Rough figures, taken from calculations and perturbed at random.

Within the approximate HSE06 (VASP, unrelaxed, k points: 2) approximation, the dopant segregation energy referenced to the bulk for Ga substituting for Ge in plane 4 (site 3, 1 Ge and 3 Si neighbors) at the a-Ti0.50(Si,Ge)0.50/Si0.5Ge0.5 interface, sample 4 takes the value about -0.63 eV.
The approximate r²SCAN+rVV10 with HSE06 band edges functional places the Schottky barrier Φn for a TaB2(0001)/Sr3P2O8(0001) Schottky contact (remark: this method failed a lab check: a barrier's change between two metals on one substrate) at 6.58 eV.
The approximate r²SCAN+rVV10 with HSE06 band edges Schottky barrier Φp for ML BiOI contacted by ZrSiSe (remark: this method failed a lab check: a barrier's change between two contacts, against spectra) is about 1.34 eV.
The approximate r2SCAN functional places the upper limit on E_mig for (0 1 0) in-plane diffusion for diffusion of interstitial Ag in HfO2 (#29, polar orthorhombic, neutral, unpaired electrons: 1) at 1.48 eV.
The approximate r2SCAN result for the site energy when replacing a host atom in the second germanium atomic layer, with the main interface site taken as zero of N_Ge at the GaAs/Ge(001) heterointerface (1.55×10¹⁴ per cm²) is about -0.02 eV.
Checked the approximate r²SCAN+rVV10 unrelaxed W_sep for ML MoSe2 contacted by Pd(111) and got 2.2 J m-2.
With approximate r2SCAN, the upper limit on E_mig for (0 1 0) in-plane diffusion for diffusion of interstitial Fe in HfO2 (#29, polar orthorhombic, +3 charge state, unpaired electrons: 1) (remark: If the spin changes on the way, to 5 unpaired electrons, the barrier in r2SCAN could be as low as 2.20 eV; If the spin changes on the way, to 5 unpaired electrons, the barrier in HSE06 could be as low as 2.04 eV; If the spin changes on the way, to 3 unpaired electrons, the barrier in r2SCAN in the smaller cell could be as low as 2.30 eV) is 3.3 eV.
Based on approximate r2SCAN, the energy to move the dopant from the silicon interior to the Si0.5Ge0.5 interior for an interstitial Li atom at the Si0.5Ge0.5-on-Si(001) interface (1.69×10¹⁴ per cm²) (remark: the alloy is an ordered stand-in) is estimated at -0.03 eV.
